Estimates from a network trained on simulations for known or invented materials (not simulated directly).

tetragonal Ag₂AlBSe₄ (space group I4̄, No. 82) was studied in ML-r²SCAN, where its ionic permittivity equals 2.4.

Within ML-r²SCAN, orthorhombic CoRu₅V₆ (space group Immm, No. 71) is found to have an interband ε2 (1.25 eV) of 34.